# A fitted model's guesses for known or invented materials

We ran ML-r2SCAN on monoclinic Ca$_{2}$ZnIr$_{2}$In$_{3}$ (space group Cm, monoclinic) and found that its bulk over shear modulus is 2.4.

When Sc5ZrPd6 (space group Cmmm) is calculated with ML-r2SCAN, the bulk over shear modulus is 3.4.

We ran ML-r²SCAN+U on rhombohedral ZnCo$_{2}$CO$_{6}$ (space group R3, rhombohedral) and found that its bulk over shear modulus is 2.3.

We ran ML-r2SCAN on tetragonal Fe$_{4}$Pt$_{3}$ (space group I4/mmm, tetragonal) and found that its bulk over shear modulus is 3.3.

We ran ML-r2SCAN on tetragonal Ca$_{5}$Y$_{6}$Sc$_{5}$Fe$_{9}$ (space group P4/nmm, tetragonal) and found that its bulk over shear modulus is 2.1.

We ran ML-r2SCAN on La3ScNi8 (space group R-3m) and found that its bulk over shear modulus is 3.4.

When monoclinic Pd$_{4}$SiSeS$_{2}$ (space group P2/m, monoclinic) is calculated with ML-r²SCAN+rVV10, the bulk over shear modulus is 4.0.

When monoclinic Mg$_{2}$IrS$_{6}$ (space group C2/m, monoclinic) is calculated with ML-r2SCAN, the bulk over shear modulus is 2.2.